ML-r2SCAN+rVV10 gives the monoclinic HfTe$_3$(001)/cubic ScN(100) interface (remark: this method failed a lab check) a work of separation of 0.53 J/m².
ML-DFT (r2SCAN) gives a-Zn$_{35.7}$Zr$_{9.5}$O$_{54.8}$ (remark: a learned potential made the glass) a static dielectric constant of 15.8.
ML-DFT (r2SCAN) predicts that the monoclinic Ge3 V1 Y3 (20$\bar{1}$) surface [C2/m, No. 12] has a work function of 2.81 eV.
ML-DFT (r2SCAN) gives an isolated S solute atom in cubic platinum (Pt) [Fm$\bar{3}$m, No. 225] a heat of solution from its element of 1.76 eV.
ML-r2SCANh predicts that tetragonal zinc silicon phosphide (ZnSiP$_2$) [I$\bar{4}$2d, No. 122] has an electronic permittivity of 8.9.
ML-DFT (r2SCAN) predicts that CaSi on AlGaAs2(110) has an interface energy of -0.46 J/m².
ML-DFT (r2SCAN) gives orthorhombic Ga1 Pd1 Zr1 [Pnma, No. 62] (remark: without LO-TO splitting) a highest zone-center phonon frequency of 240 cm-1.
ML-DFT (r2SCAN) gives orthorhombic Ca8 Gd2 Pb1 Pd1 Rh2 [P2$_1$2$_1$2$_1$, No. 19] a bulk modulus of 36.5 GPa.
ML-DFT (r2SCAN) gives monoclinic Ca1 O10 Ta1 Ti2 Y1 [P2$_1$, No. 4] a mean electron effective mass of 3.1 m_e.
ML-DFT (r2SCAN) gives monoclinic B4 Co1 Fe5 Re4 Sm1 [C2, No. 5] a formation energy of -0.19 eV/atom.
ML-DFT (r2SCAN) gives monoclinic Ga1 La1 O6 Y2 [Cm, No. 8] a mean electron effective mass of 0.58 m_e.
ML-DFT (r2SCAN) predicts that orthorhombic Ge4 Li3 S18 Y11 [Fmmm, No. 69] (remark: without LO-TO splitting) has a highest zone-center phonon frequency of 364 cm-1.
ML-hybrid DFT (HSE06) predicts that a-Mg$_{19.7}$Ta$_{16.3}$Sr$_{1.9}$O$_{62.2}$ (remark: a learned potential made the glass) has a predicted gap with tail states of 4.97 eV.
ML-DFT (r2SCAN) predicts that the (100) surface of Sb2W14C7SeO32 [Aea2] (from the bulk band edges) has an ionization energy of 5.96 eV.
ML-r2SCANh predicts that Na2LiB12H3N12 [C2/c] has a static dielectric constant of 6.00.
ML-r2SCAN+rVV10 gives the Cu$_3$Au(111)–MoS$_2$ monolayer interface a unrelaxed work of separation of 0.84 J/m².
ML-DFT (r2SCAN) gives a neutral Ni vacancy in YMnNi2Ge2 [P-3m1] (Ni-rich) a formation energy of 0.98 eV.
ML-DFT (r2SCAN) predicts that rhombohedral In2 Mn2 Rh3 [R$\bar{3}$m, No. 166] has a bulk modulus of 143 GPa.
ML-r2SCAN+rVV10 with HSE06 band edges gives YVO$_4$(100) with a TiN(001) overlayer an electron barrier of 0.15 eV.
ML-r2SCAN, without spin-orbit coupling, averaged at 300 K, over all directions gives tetragonal Al3 Na3 S8 Zn2 [P$\bar{4}$, No. 81] a mean hole mass of 2.21 mₑ.
ML-r2SCAN with HSE06 band edges predicts that the InAlAs$_2$(001)–Mg$_2$La interface (remark: this method failed a lab check) has an electron barrier of 0.15 eV.
ML-r2SCAN+rVV10 gives Im-3m Li(110) on Pnma Ni2Ge(001), fit 2 (remark: this method failed a lab check) a work of separation of 2.47 J/m².
ML-DFT (r2SCAN) predicts that a-Hf$_{31.1}$La$_{8.8}$O$_{30.1}$N$_{30.1}$ (remark: a learned potential made the glass) has a static dielectric constant of 25.0.
an ML model of a dielectric-dependent hybrid + spin-orbit coupling gives a LaLuO$_3$/Ca$_{0.5}$Pb$_{0.5}$Hf$_{0.25}$Ge$_{0.75}$O$_3$ heterostructure (substrate: Ba$_{0.5}$Ca$_{0.5}$SnO$_3$(001)) (remark: this method failed a lab check) an electron barrier from the first layer into the second of -2.78 eV.